Estimated by a model fitted to DFT

- Hf0.5Zr0.5O2 in hafnia's polar orthorhombic form, with Hf and Zr in alternate (001) planes, substitutional I on the O site adjacent to one Fe atom in an interstitial position: surrogate HSE06 binding energy (positive if they attract) (Fermi level at the conduction band's bottom) 0.61 eV
- wurtzite GaN, one Mg atom in place of a host Ga atom immediately neighbouring the Ga vacancy: estimated HSE06 binding energy of the complex formed via Mg_Ga(-1) + v_Ga(-2) → Mg_Ga–v_Ga(-3) -0.62 eV
- monoclinic HfO2 (space group P21/c), complex of a La_Hf substitution and a F atom at an interstitial site: ML-predicted HSE06 binding energy (positive if they attract) (La_Hf(0) + F_i(0) → La_Hf–F_i(0)) 1.79 eV
- 4H-SiC, Ga on Si's site next to Sb on C's site: ML-estimated HSE06 pair binding energy (Ga_Si(0) + Sb_C(+2) → Ga_Si–Sb_C(+2)) 1.16 eV
- alpha-Al2O3, Cl occupying one O site in the first coordination shell of an interstitial F atom: ML-estimated HSE06 charge-conserving binding energy for Cl_O(+1) + F_i(-1) → Cl_O–F_i(0) 1.05 eV
- InGaZnO4 (space group P2/m), Fe at a Zn site next to Y in place of one Zn atom, an ordered alloy: estimated HSE06 binding energy when E_F lies at mid-gap -0.22 eV
- 2H-AlN, Al at a N site next to a Li_i interstitial: surrogate HSE06 defect-pair binding energy for Al_N(+4) + Li_i(+1) → Al_N–Li_i(+5) -1.31 eV
- cubic In2O3, Ti on In's site next to interstitial Li: estimated HSE06 complex binding energy with E_F at mid-gap -0.24 eV
- hafnon, HfSiO4, substitutional Mg on the Si sublattice paired with a Na interstitial: ML-HSE06 binding energy (positive if they attract) (Mg_Si(-1) + Na_i(+1) → Mg_Si–Na_i(0)) 0.9 eV
- monoclinic ZrO2, B on Zr's site next to a vacancy of Zr: ML-estimated HSE06 pair binding energy at total charge 0 1.16 eV
- c-Si, F_Si-S_Si pair: surrogate HSE06 binding energy (positive if they attract) (F_Si(-1) + S_Si(0) → F_Si–S_Si(-1)) 2.8 eV
- tetragonal SrTiO3, complex of substitutional Li on the Sr sublattice and a Zr atom occupying a Sr site: ML-HSE06 stabilization energy of the pair in Li_Sr(-1) + Zr_Sr(+1) → Li_Sr–Zr_Sr(0) -0.01 eV